{"compound": "FeMo3Nb4", "space_group": "Amm2", "method": "ML-DFT-r2SCAN", "atomization energy per atom with SOC [eV/atom]": 5.92}
{"compound": "InNb3O8", "space_group": "Immm", "method": "ML-DFT-r2SCAN", "gravimetric heat capacity at constant volume (298 K) [kJ/(kg K)]": 0.441}
{"compound": "VMn2", "space_group": "Immm", "method": "ML-DFT-r2SCAN", "Weiss constant θ [K]": -2456}
{"compound": "Mg2HfNi3", "space_group": "Cmmm", "method": "ML-DFT-r2SCAN", "imaginary part of the dielectric constant due to interband transitions at 1.25 eV": 17.0}
{"compound": "La9Se6SO2", "space_group": "C2/m", "method": "ML-r²SCAN+rVV10", "cohesive energy E_c [eV/atom]": 5.98}
{"compound": "cubic KCl(100)/rhombohedral InF3(01-12) junction", "method": "ML-r²SCAN+rVV10 with HSE06 band edges", "conduction-band edge of the film above that of the substrate [eV]": 3.11}
{"compound": "Fm-3m Fe3Al(110) on P63/mmc PtSb(10-10)", "method": "ML-r²SCAN+rVV10", "work function difference (film minus the substrate) [eV]": 0.20}
{"compound": "La2Ag3Ge3Pd2Pt", "space_group": "Pmmn", "method": "ML-DFT-r2SCAN", "lowest plasmon energy [eV]": 12.6}
{"compound": "MgZn3O4", "space_group": "Cm", "method": "ML-DFT-r2SCAN", "F_vib(600 K) [meV atom⁻¹]": -55}
{"compound": "Be2SiSe4", "space_group": "P-4m2", "method": "ML-DFT-r2SCAN", "effective longitudinal optical phonon frequency [meV]": 55.0}
{"compound": "NdMoO4Br", "space_group": "P-1", "system": "S_Br defect", "method": "ML-DFT-HSE06", "remark": "further charges may be stable; 4f levels left out", "(+1/0) charge transition level below the CBM [eV]": 1.47}
{"compound": "BaSnF6", "space_group": "Fm-3m", "method": "ML-r²SCAN shifted to the HSE06 gap", "direct optical absorption onset E_onset at 10 μm⁻¹ [eV]": 9.07}